ML estimates for real and hypothetical materials (not calculations).

an ML model of the study of a defect (r2SCAN+rVV10, against HSE06's band edges) run on NaZn7Ge8As15Se (P1, No. 1), H_i (remark: further charges may be stable) finished: E_form (mid-gap Fermi level, growth conditions favoring the defect) = 1.33 eV
ML-r2SCAN with HSE06 band edges run on In6MoO12 (R-3, No. 148), In_Mo, at the chemical potential limit most favorable to the defect (remark: further charges may be stable) finished: E_form (EF at midgap) = 3.65 eV
an ML model of the study of a defect (r2SCAN+rVV10, against HSE06's band edges, with one trapped carrier's self-interaction removed) run on K4CdAsP (P21/m, No. 11), Ge_P (remark: further charges may be stable) finished: E_form (mid-gap Fermi level, growth conditions favoring the defect) = 0.91 eV
ML-r2SCAN with HSE06 band edges run on Ba2C3 (C2/m, No. 12), V_C, at the chemical potential limit most favorable to the defect (remark: further charges may be stable) finished: E_form (EF at midgap) = 0.30 eV